Approximate values from a learned model (not first-principles results):

Within ML-DFT (r2SCAN), the (100) surface of LaMoRuP2 (I-4m2) is found to have a workfunction of 3.8 eV.
Within ML-r2SCAN, quasi-harmonic to first order, Bi2CdPt2Th (I-42d) is found to have a r²SCAN orientation-averaged coefficient of linear thermal expansion at 300 K of 11 10⁻⁶/K.
Within ML-DFT (r2SCAN), NiGe26N27 (F-43m) is found to have a shear modulus G of 91 GPa.
monolayer lead iodide on a cadmium (0001) electrode was studied in ML-r2SCAN+rVV10, where its unrelaxed work of separation W_sep equals 0.3 J/m².
Within ML-DFT (r2SCAN), Ag3VPoO7 (Cmcm) is found to have an optical dielectric constant of 7.3.
Within ML-r2SCAN+D3, glassy Sb–B–Se–S (5 at.% Sb, 19 at.% B, 52 at.% Se and 24 at.% S) (remark: a learned potential made the glass) is found to have a predicted gap without tail states of 1.8 eV.
Within ML-DFT (r2SCAN), largely disordered LuNi on a-Al2O3 (remark: a learned potential made the glass) is found to have an unrelaxed work of separation of 4.2 J/m².
Within ML-hybrid DFT (HSE06), substitutional N on the O site in ZnLaPO (P4/nmm) (remark: further charges may be stable) is found to have a transition level ε(0/-) measured from the VBM of 0.0 eV.
Within ML-HSE06 + spin-orbit coupling, the Zn0.4375Cd0.5625Se/Hg0.6875Cd0.1875Mg0.125S0.875Se0.125 interface on Zn0.375Cd0.625Se(001) (remark: this method failed a lab check) is found to have a conduction band step from Zn0.4375Cd0.5625Se to Hg0.6875Cd0.1875Mg0.125S0.875Se0.125 of -0.8 eV.
Fe6Co9NiRu2 (Cmmm) was studied in ML-r2SCAN, quasi-harmonic to first order, where its r²SCAN orientation-averaged coefficient of linear thermal expansion at 300 K equals 9 10⁻⁶/K.
Ba2YBiO6 (Fm-3m) was studied in ML-DFT (r2SCAN), where its enthalpy of formation equals -2.7 eV/atom.
Within ML-r2SCAN+rVV10, monolayer platinum diselenide on a purple plague (111) electrode is found to have an unrelaxed work of separation W_sep of 0.9 J/m².
amorphous Si62La38 oxynitride with 50% N was studied in ML-r2SCAN+rVV10 (remark: a learned potential made the glass), where its modulus of elasticity in tension equals 109 GPa.
Mn2Sc10Zr3Mg5O30 (Cmcm) was studied in ML-DFT (r2SCAN), where its bulk elastic modulus equals 175 GPa.
P4/nmm HfSiS(001) on F-43m CdTe(110) was studied in ML-r2SCAN+rVV10 with HSE06 band edges (remark: this method failed a lab check), where its electron barrier height equals 0.4 eV.
AuVHf (P4/nmm) was studied in ML-DFT (PBEsol), where its enthalpy of formation equals -0.3 eV/atom.
amorphous Hf73Ba27 oxide was studied in ML-r2SCAN+rVV10 (remark: a learned potential made the glass), where its modulus of elasticity in tension equals 96 GPa.
Within ML-r2SCANh, Sn3Ge2PtO9 (C222) is found to have an optical dielectric constant of 4.5.
Ga3Sr2 (Fdd2) was studied in ML-DFT (r2SCAN), where its predicted band gap equals 0.0 eV.
Tm5Bi3 (Pnma) was studied in ML-DFT (r2SCAN), where its enthalpy of formation equals -0.8 eV/atom.
Within ML-DFT (r2SCAN), Ca3As4 (Cmcm) is found to have a shear modulus G of 30 GPa.
Ca7MgZn4Ag4 (P3m1) was studied in ML-DFT (r2SCAN), where its ρ(300 K) equals 29 μΩ·cm.
monolayer α-In2Se3 (tetrahedral indium down) on a Ti2CCl2 electrode was studied in ML-r2SCAN+rVV10, where its unrelaxed work of separation W_sep equals 0.2 J/m².
PdZnO3 (C2/m) was studied in ML-r2SCAN+rVV10, where its CBM effective mass equals 1.1 m_0.